crystal & space group & system & functional & remark & result \\
\hline
Cs2MnVSe4 & No. 70 & cesium vacancy hopping, ion charge: 1, path: the easiest & ML-HSE06 on a learned potential's paths & - & migration energy barrier 0.43 eV \\
Li7LaBe2Co2H20 & No. 143 & - & ML-r²SCAN & - & bulk modulus B0 39.6 GPa \\
BiAlV2O8 & No. 164 & - & ML-r²SCAN & - & ε∞ 4.31 \\
P4/mmm MnPt (001)/Fd-3m ZnAl2O4 (100) & - & - & ML-r2SCAN+rVV10 with HSE06 band edges & this method failed a lab check & Schottky barrier height for electrons 2.54 eV \\
Cs6InSi2GePb2 & I41cd & - & ML-r²SCAN & - & εs 13.1 \\
Os3Mo/Al2O3 stack & - & - & ML-r²SCAN & a learned potential made the glass & ideal work of separation with unrelaxed surfaces 2.03 J/m^2 \\
amorphous B78Zr10Al8Si4 oxynitride with 38% N & - & - & ML-r2SCAN+rVV10 & a learned potential made the glass & formation energy -2.00 eV atom⁻¹ \\
thallium metavanadate & No. 15 & - & ML-r²SCAN & - & εs 14.8 \\
amorphous B54H46 (density 2.351 g/cm³) & - & - & ML-r2SCAN+rVV10 & a learned potential made the glass & formation energy 0.16 eV atom⁻¹ \\
CaMg15Se16 & No. 65 & - & ML-r2SCAN, quasi-harmonic to first order & - & r²SCAN orientation-averaged coefficient of linear thermal expansion at 300 K 16.4 10⁻⁶/K \\
Sr2TiSnO6 & No. 62 & strontium vacancy hopping, ion charge: 2, path: the easiest & ML-r2SCAN on a learned potential's paths & - & migration energy barrier 3.51 eV \\
Mg-terminated KMgF3 (001) (cubic perovskite structure) with a Sb (0001) overlayer & - & - & ML-r2SCAN+rVV10 with HSE06 band edges & - & Schottky barrier height for electrons 5.25 eV \\
Ba2SrLiO6 & No. 14 & - & ML-HSE & - & predicted bandgap energy 0.32 eV \\
Rb2AsPuO6 & No. 225 & - & ML-HSE & - & predicted bandgap energy 2.16 eV \\
Sr13La2Si16O48 & No. 160 & - & ML-r²SCAN & - & shear modulus of elasticity 50 GPa \\
Cs4SrPb3Se9 & No. 146 & neutral selenium vacancy, Se-rich chemical potentials & ML-r2SCAN+rVV10 & - & E_f 0.68 eV \\